Estimates, from a fitted model

Columns: ML-estimated band gap [electronvolts]; ML-estimated ΔH_f [eV/atom]; ML-estimated average volume per atom [Å³ per atom]; ML-estimated volume modulus [gigapascals]
CoBiSe = 0.15 -0.24 19.61 95
Te0.71Se0.29 = 0.70 -0.04 31.1 19.3
Hf(CrO4)2 = 2.20 -2.2 14.11 60
Si0.03In0.97GaCuS3.5 = 2.04 -0.74 21.2 58
Bi1.2Sb0.8Te2S = 0.30 -0.20 30.6 41.6
YB65.98Zr0.02 = 0.89 -0.14 7.69 201
AgAlGe2S2Se4 = 2.45 -0.56 24.1 33.2
LaTb3Se6 = 1.49 -2.1 25.9 69
Ni0.097Pt0.873S2 = 0.83 -0.37 18.12 51
CuBi(VSe3)2 = 0.40 -0.56 22.4 44.8
MnCuSF = 2.54 -1.4 14.57 81
FeInIO2 = 2.22 -1.4 18.88 53
SnS0.91Se0.09 = 1.09 -0.51 24.7 34.8
Tl2Mn3S4 = 1.92 -0.80 22.6 37.3
Ba2Y5Mg2InTe13 = 1.27 -1.5 32.8 37.0
GeS1.81Se0.19 = 3.02 -0.44 25.0 19.8